Machine-learning estimates, not calculations

With estimated HSE06, we obtain for Al on Hf's site next to Re on Zr's site in HfZrO4 (space group Pc) (an ordered alloy) (remark: shallow levels aren't counted) a transition level above valence band (-3/-4) of 5.23 eV.
With surrogate HSE06, we obtain for Cu on Hf's site next to S on O's site in HfO2 (space group Pca21) a binding energy (positive if they attract) (Cu_Hf(-1) + S_O(+2) → Cu_Hf–S_O(+1)) of 3.54 eV.
Calculations on the (N$_{\mathrm{i}}$–K$_{\mathrm{i}}$) defect complex in GaN with estimated HSE06 yield a binding energy (positive if they attract) (between neutral defects) of 1.79 eV.
With estimated HSE06, we obtain for La on Ce's site next to Li on Ce's site in ceria (CeO2) (space group Fm-3m) (remark: shallow levels aren't counted) a transition level above valence band (-1/-2) of 1.18 eV.